{"compound": "HfScSiSb", "space_group": "Cmc21", "method": "ML-r2SCAN", "orientation-averaged linear expansion coefficient α(300 K) [ppm/K]": 9.7}
{"compound": "film of Ti3Pd on amorphous ZrO2, with 7 O/nm² at the interface", "method": "ML-r2SCAN", "remark": "a learned potential made the glass; this method failed a lab check", "effective work function (EWF) [eV]": 3.68}
{"compound": "rhombohedral CoTa2S6", "space_group": "R-3m", "method": "ML-r²SCAN+rVV10", "estimated bandgap energy [eV]": 0.00}
{"compound": "rhombohedral Cs5Sr3U3PaSe14", "space_group": "R3m", "system": "(11-20) facet", "method": "ML-r²SCAN+rVV10", "surface energy σ [J m-2]": 0.55}
{"compound": "non-crystalline tantalum hafnium aluminum oxide (Hf/(Ta+Hf+Al) = 0.28, Al/(Ta+Hf+Al) = 0.2)", "method": "ML-r²SCAN with HSE06's shift", "remark": "a learned potential made the glass; this method failed a lab check", "estimated Tauc band gap [eV]": 4.85}
{"compound": "non-crystalline hafnium aluminum silicon oxide (Al/(Hf+Al+Si) = 0.33, Si/(Hf+Al+Si) = 0.23)", "method": "ML-r2SCAN", "remark": "a learned potential made the glass", "energy of formation per atom [eV atom⁻¹]": -3.10}
{"compound": "trigonal Sr2YGe2FeS9", "space_group": "P-3c1", "method": "ML-HSE06", "estimated bandgap energy [eV]": 1.99}
{"compound": "hexagonal NbAu2(11-20) on cubic CdS(100)", "method": "ML-r²SCAN+rVV10", "remark": "this method failed a lab check", "separation work [J m-2]": 2.00}
{"compound": "InAs", "space_group": "P63mc", "system": "interstitial H", "method": "an ML model of the study of a defect (r²SCAN+rVV10, against HSE06's band edges)", "remark": "further charges may be stable", "E_form (mid-gap Fermi level, growth conditions favoring the defect) [eV]": 1.57}
{"compound": "As in Mo at 750 K", "method": "ML-r2SCAN", "grain boundary segregation free energy [eV]": -1.20}
{"compound": "cubic ordered Cd0.75Zn0.25S", "space_group": "P-43m", "system": "S_Cd defect", "method": "ML-r²SCAN+rVV10 with HSE06 band edges", "remark": "further charges may be stable", "ε(1+/0) − E_v [eV]": 0.78}
{"compound": "tetragonal Pt5InCd2", "space_group": "I4/mmm", "method": "ML-r2SCAN", "bare plasma frequency ω_pl [eV]": 4.55}